compound	theory	remark	energy of formation from the elements [eV per atom]
amorphous Si69Ti31 oxide	ML-r2SCAN+rVV10	a learned potential made the glass	-3.04
amorphous La90W10 oxynitride with 10% N	ML-r2SCAN+rVV10	a learned potential made the glass	-3.33
chromium-silicon-boron amorphous alloy (78 at.% Cr, 11 at.% Si and 11 at.% B)	ML-DFT-r2SCAN	a learned potential made the glass	0.24
amorphous Ta28Ge24S48	ML-r2SCAN+rVV10	a learned potential made the glass	-0.59
amorphous Ta/In-doped SiO2 (11 cation % Ta and 4 cation % In)	ML-r2SCAN+rVV10	a learned potential made the glass	-2.93
amorphous Si91Mg9 oxynitride with 36% N	ML-r2SCAN+rVV10	a learned potential made the glass	-2.18
a-C:H (11 at.% H, density 2.425 g/cm³)	ML-r2SCAN+rVV10	a learned potential made the glass	0.51
amorphous titanium-silicon-carbon-oxygen (8 at.% Ti, 54 at.% Si, 34 at.% C and 4 at.% O, density 2.547 g/cm³)	ML-r2SCAN+rVV10	a learned potential made the glass	-0.05
a-Ta-In-O (cation ratio Ta:In = 65:35)	ML-r2SCAN+rVV10	a learned potential made the glass	-2.71
a-(Te0.42Hf0.31Sn0.27)O2	ML-r2SCAN+rVV10	a learned potential made the glass	-2.12
a-Sn-W-In-O (cation ratio Sn:W:In = 47:29:24)	ML-r2SCAN+rVV10	a learned potential made the glass	-1.92
amorphous Ni47W43B6P4	ML-DFT-r2SCAN	a learned potential made the glass	0.12